Properties predicted by machine learning for real and hypothetical materials (not calculations)

Task: estimate the ML-r²SCAN result for Sr2PbO4 (#55).
Answer: bulk over shear modulus 2.06